Output of a DFT surrogate for real and hypothetical materials (not calculations)

- CuWO4 (Cmcm, #63): ML-r²SCAN net magnetization 0.00 μ_B/atom